## amorphous SiO2/HfO2 with an oxide layer of 75% Sn and 25% La
ML-r2SCAN meta-GGA results
remark: a learned potential made the glass; this method failed a lab check; the HfO2 is largely crystalline
ΔVT: -0.196 V

## amorphous SiO₂/HfO₂ gate stack with 50% Eu–50% Ba oxide dipole layer
ML-r2SCAN meta-GGA results
remark: a learned potential made the glass; this method failed a lab check; the HfO2 is largely crystalline
ΔVT: -0.977 V

## amorphous SiO₂/HfO₂ gate stack with 75% V–25% Nb oxide dipole layer
ML-r2SCAN meta-GGA results
remark: a learned potential made the glass; this method failed a lab check; the HfO2 is largely crystalline
ΔVT: -0.245 V

## amorphous SiO₂/HfO₂ gate stack with 75% Ce–25% Sm oxide dipole layer
ML-r2SCAN meta-GGA results
remark: a learned potential made the glass; this method failed a lab check; the HfO2 is largely crystalline
ΔVT: -0.476 V